Surrogate-model predictions for real and hypothetical materials (not first-principles results).

Formula	Space group	Theory	ion-clamped dielectric constant
HgSiO3	Pbca	ML-r2SCAN	3.54